Rough figures, taken from calculations and perturbed at random

Compound	Case	Theory	Remark	Ε(-4/-5) referenced to the valence band edge [eV]
α-Al2O3	substitutional C on the Al sublattice paired with substitutional Y on the Al sublattice	approximate HSE06	C_Al–Y_Al(-4) has rearranged away from the named sites; the host may rearrange around C_Al–Y_Al(-4); C_Al–Y_Al(-5) can rearrange into a lower defect; C_Al–Y_Al(-5) has rearranged away from the named sites; the host may rearrange around C_Al–Y_Al(-5); C_Al–Y_Al(-5) may not be converged	7.09